TiTe2 (space group Pbca) | ML-r2SCAN+rVV10 | formation energy: -0.8 eV/atom
amorphous SiO2/HfO2 with an oxide layer of 75% Ge and 25% Ag | ML-r²SCAN (remark: a learned potential made the glass; this method failed a lab check; the HfO2 is largely crystalline) | threshold shift: -0.49 V
PtSn<sub>4</sub>/c-BN (110) Schottky contact | ML-r2SCAN with HSE06 band edges (remark: this method failed a lab check) | electron barrier: 2.3 eV
amorphous Ge17Sb16Se67 | ML-r2SCAN+D3 (remark: a learned potential made the glass) | formation energy: -0.2 eV/atom